formula, symmetry, system, theory, remark, result
holmium on zinc oxide (0001), -, -, ML-r²SCAN, -, energy per unit interface area -7.10 J/m²
InZnPdCu, Pmmm, -, ML-r²SCAN, -, E_form -0.27 eV per atom
Au₂Ga on silicon (001), -, -, ML-r²SCAN with HSE06 band edges, this method failed a lab check, Schottky barrier Φ_n 0.69 eV
amorphous La0.6Sm0.4O1.8 on InSb, -, -, ML-r²SCAN with hybrid band edges, a learned potential made the glass; this method failed a lab check; 4f levels left out, electron tunneling barrier 3.15 eV
"amorphous SiO₂/HfO₂ with a mixed-oxide dipole layer (75% Tb, 25% Nb)", -, -, ML-r²SCAN, a learned potential made the glass; this method failed a lab check; the HfO2 is largely crystalline, shift in threshold voltage -0.285 V
Hg₄NiCs₄Cl₁₄, P-1, -, ML-r²SCAN+rVV10, -, electron effective mass 1.60 m_e
BiLi₃O₄, Pmn2₁, "Bi_O + O_Bi antisite pair, charge: 0", ML-r²SCAN, -, defect formation energy E_form of a closely spaced antisite pair 7.39 eV
cadmium oxide, P6₃mc, Pr-for-Cd substitution, ML-r²SCAN with HSE06 band edges, further charges may be stable; 4f levels left out, donor level (+/0) above E_v 1.00 eV